Surrogate-model predictions

## wurtzite gallium mononitride (P63mc, no. 186), Br hopping between interstitial positions, charge state +3
surrogate r2SCAN results
migration barrier: 1.3 eV

## diamond-cubic elemental silicon (Fd-3m, no. 227), Sb–vacancy pair moving on the Si sublattice, charge state 0
estimated r2SCAN results
migration barrier: 1.29 eV

## GaAs (F-43m), Fe migration by the vacancy mechanism, zinc-blende, on Ga's site, paired with a vacancy of Ga, charge +2
ML-estimated r2SCAN results
migration barrier: 2.36 eV

## monoclinic zirconium(IV) oxide (P21/c, no. 14), Ni hopping between interstitial positions, charge state +1
ML-predicted r2SCAN results
migration barrier: 2.47 eV